Estimates from a network trained on simulations for materials that may not exist (not first-principles results).

compound & method & remark & result \\
\hline
MoSe2 monolayer with an a-NdTaO4 overlayer & ML-r2SCAN with hybrid band edges & a learned potential made the glass; this method failed a lab check; 4f levels left out & conduction band offset (NdTaO4 relative to MoSe2) 2.16 eV \\
Si with an a-Er0.7Ga0.3O0.91N0.39 overlayer & ML-r2SCAN with hybrid band edges & a learned potential made the glass; this method failed a lab check; 4f levels left out & conduction band offset (Er0.7Ga0.3O0.91N0.39 relative to Si) 0.97 eV \\
Si with an a-Nb0.7Al0.3O2.2 overlayer & ML-r2SCAN with hybrid band edges & a learned potential made the glass; this method failed a lab check & conduction band offset (Nb0.7Al0.3O2.2 relative to Si) 0.33 eV \\
amorphous In0.6Ti0.4O1.7 on monolayer MoS2 & ML-r2SCAN with hybrid band edges & a learned potential made the glass; this method failed a lab check & conduction band offset (In0.6Ti0.4O1.7 relative to MoS2) 0.29 eV \\
MoS2 monolayer with an a-SiTe1.22N0.52 overlayer & ML-r2SCAN with hybrid band edges & a learned potential made the glass; this method failed a lab check & conduction band offset (Si1Te1.22N0.52 relative to MoS2) 1.32 eV \\
amorphous Al0.9Ti0.1O1.55 on GaP & ML-r2SCAN with hybrid band edges & a learned potential made the glass; this method failed a lab check & conduction band offset (Al0.9Ti0.1O1.55 relative to GaP) 1.39 eV \\
Ge7Sn with an a-HfMgO3 overlayer & ML-r2SCAN with hybrid band edges & a learned potential made the glass; this method failed a lab check & conduction band offset (HfMgO3 relative to Ge7Sn) 3.26 eV \\
amorphous Al0.5La0.5O0.91N0.39 on InGaAs2 & ML-r2SCAN with hybrid band edges & a learned potential made the glass; this method failed a lab check & conduction band offset (Al0.5La0.5O0.91N0.39 relative to InGaAs2) 2.36 eV \\
GaAs with an a-Sc2O3 overlayer & ML-r2SCAN with hybrid band edges, after melting in r2SCAN & this method failed a lab check & conduction band offset (Sc2O3 relative to GaAs) 1.91 eV \\
amorphous Hf0.7Dy0.3O1.85 on GaN & ML-r2SCAN with hybrid band edges & a learned potential made the glass; this method failed a lab check; 4f levels left out & conduction band offset (Hf0.7Dy0.3O1.85 relative to GaN) 1.78 eV \\
amorphous Mg0.6Ta0.4O1.16N0.29 on 4H-SiC & ML-r2SCAN with hybrid band edges & a learned potential made the glass; this method failed a lab check & conduction band offset (Mg0.6Ta0.4O1.16N0.29 relative to 4H-SiC) 0.10 eV \\
GaN with an a-Lu0.8La0.2O1.09N0.27 overlayer & ML-r2SCAN with hybrid band edges & a learned potential made the glass; this method failed a lab check & conduction band offset (Lu0.8La0.2O1.09N0.27 relative to GaN) 1.09 eV \\
4H-SiC with an a-Ca0.9Al0.1O1.05 overlayer & ML-r2SCAN with hybrid band edges & a learned potential made the glass; this method failed a lab check & conduction band offset (Ca0.9Al0.1O1.05 relative to 4H-SiC) -0.38 eV \\
MoTe2 monolayer with an a-Er0.7Hf0.3O1.65 overlayer & ML-r2SCAN with hybrid band edges & a learned potential made the glass; this method failed a lab check; 4f levels left out & conduction band offset (Er0.7Hf0.3O1.65 relative to MoTe2) 2.62 eV \\
4H-SiC with an a-Y0.6In0.4O1.29N0.14 overlayer & ML-r2SCAN with hybrid band edges & a learned potential made the glass; this method failed a lab check & conduction band offset (Y0.6In0.4O1.29N0.14 relative to 4H-SiC) -1.29 eV \\
MoTe2 monolayer with an a-Lu2O3 overlayer & ML-r2SCAN with hybrid band edges & a learned potential made the glass; this method failed a lab check & conduction band offset (Lu2O3 relative to MoTe2) 2.56 eV \\